| Formula | Space group | System | Method | Result |
|---|---|---|---|---|
| ordered In₀.₈₇₅Al₀.₁₂₅P(1 1 0) | No. 216 | - | an ML model of the study of adsorption in HSE06+D4 (starting from r2SCAN+rVV10's structures) | E_ads(O) from HSE06+D4 0.14 eV |
| AsSe₅Zr₄(0 0 1) | No. 12 | - | ML-RPBE | RPBE adsorption energy of S -0.31 eV |
| Be₃NiPd(011̄1) | No. 156 | - | an ML model of the study of adsorption in HSE06 (starting from r2SCAN's structures) | CO adsorption energy (HSE06) -1.70 eV |
| Al₇Co₃(3 3 2) | No. 229 | - | ML-r2SCAN | hydrogen adsorption energy calculated with the r²SCAN functional -0.65 eV |
| Nb2WRe | Fm-3m | (100) surface | ML-RPBE | RPBE adsorption energy of H -0.79 eV |
| BiMg₅Sn(1 1 4) | No. 139 | - | ML-r2SCAN | DFT-r2SCAN CO adsorption energy -0.69 eV |
| B₉CoCr₃Ni₂(1 5 1) | No. 63 | - | an ML model of the study of adsorption in HSE06+D4 (starting from r2SCAN+rVV10's structures) | E_ads(S) from HSE06+D4 -1.95 eV |
| Ni₆RuTc(3 1 1̄) | No. 8 | - | an ML model of the study of adsorption in HSE06 (starting from r2SCAN's structures) | ΔE_H* (HSE06) -0.84 eV |